Every entry in this file is a machine-learned estimate of what the listed functional would return, not a calculated or measured result. Some random noise has been added.

For the neutral binding energy (referenced to the two isolated neutral defects, positive if pairing is favoured) of a defect pair in Ge (Fd-3m) with an extra Cl atom between lattice sites next to one vanadium atom in an interstitial position, estimated HSE06 yields about 0.70 eV.
The value we adopt for the estimated r2SCAN relaxed interfacial work of separation of a film of Ir(111) on spinel-type ZnAl2O4(001) with 3.1 atoms/nm² of F at the interface (remark: not checked against measurements) is 0.5 J/m2.
For reference, the estimated r2SCAN relaxed separation work (lower of the values for leaving the impurity on the film or on the substrate) for Tl(0001) bonded to aluminium diboride-type MgB2(10-11) with P at a coverage of 1.25 ML in between (remark: not checked against measurements) is 0.6 J/m2.
For one As atom in place of a host Si atom at the interface between HfN (rock salt) and SiGe(110) (remark: an idealized interface), we find the estimated r2SCAN dopant segregation energy (positive if the dopant prefers the semiconductor interior to every interface site) to be -1.6 eV.
The estimated r2SCAN relaxed film-substrate work of separation for Tl(0001) bonded to Ti-ended Ti2AlN(0001) (211 MAX structure) with 3.0 F atoms per square nanometre in between (remark: not checked against measurements) is 1.5 J/m2.
Next is substitutional S on the O site and substitutional Ti on the La site on neighbouring sites in rhombohedral LaAlO3 (remark: all defects neutral), where estimated HSE06 puts the defect-defect binding energy at 1.5 eV.
In estimated r2SCAN, the segregation energy (best interface site versus semiconductor bulk, negative values favour pile-up) associated with Al on a host lattice site located at the SiGe(110)/NiGa boundary (remark: an idealized interface) is -1.0 eV.
Here the interfacial work of separation (both surfaces relaxed, impurity retained by the one that binds it more strongly) for a layer of Pt(111) on a substrate of SiO2(001) (α-cristobalite structure) with 3.5e14 atoms/cm² of C sandwiched between them (remark: this method failed a lab check: a work of adhesion's change between two substrates) is given by estimated r2SCAN+rVV10 as 1.82 J/m².
For Zn on the Ge sublattice at the TiSi2/Ge(001) interface (remark: an idealized interface), we find the estimated r2SCAN interfacial segregation energy (energy at the preferred interface site, taking the semiconductor interior as zero) to be -0.7 eV.
The pair binding strength (energy by which the neutral pair lies below its separate neutral constituents) obtained with estimated HSE06 for the Cu interstitial and interstitial Mn in adjacent positions in the polar orthorhombic HfO2 lattice is 0.6 eV.
For the binding energy of a pair of adjacent defects in polar orthorhombic HfO2 comprising Pd on the Hf sublattice and the Al-on-Hf substitution (remark: all defects neutral), estimated HSE06 yields 1.1 eV.
Estimated HSE06 | an interstitial Mn atom and the H_i defect side by side in monoclinic ZrO2 | binding energy (energy released when two neutral defects form a neutral pair) | 1.4 eV
Modelling the FeGe/Ge(110) interface with a single Si atom replacing Ge (remark: an idealized interface) with estimated r2SCAN, one finds that the interfacial segregation energy is -0.2 eV.
The entry for Ni(111)/bixbyite-type Y2O3(110) with 6.3e14 S atoms per square centimetre between film and substrate (remark: not checked against measurements) records the estimated r2SCAN relaxed work of separation (impurity left on the energetically preferred surface) as about 0.63 J/m².
For a single Mn interstitial paired with O occupying one Si site at nearest-neighbour distance in silicon, the pair binding energy (energy of the isolated neutral defects minus that of the neutral pair) at the estimated HSE06 level of theory is 2.14 eV.
Question: For the nearest-neighbour pair of the O_i defect and a single As atom replacing O in rock-salt MgO (remark: all defects neutral), what is the pairwise binding energy in estimated HSE06? Answer: 0.8 eV.
